Approximate values from a learned model for materials that may not exist.

Calculations on the Pt3Pb–ZnO(10-10) interface with ML-r²SCAN yield an energy per unit interface area of 0.80 J/m^2.
Calculations on the InxGa1−xSb (x = 0.5)/InxGa1−xSb (x = 0.5) heterojunction grown on InP(110) with ML-HSE06 + SOC (remark: this method failed a lab check) yield a hole barrier from the first layer into the second layer of 0.01 eV.
With ML-r2SCAN+rVV10, we obtain for tetragonal Br6 In2 Pa1 (space group P42/mnm, no. 136) a formation energy of -1.24 eV/atom.
With ML-r2SCAN+rVV10 with HSE06 band edges, we obtain for H at an interstitial site in cubic ordered Hg0.25Cd0.75S (space group P-43m, no. 215) (remark: further charges may be stable) a (+/0) charge transition level above the VBM of 1.64 eV.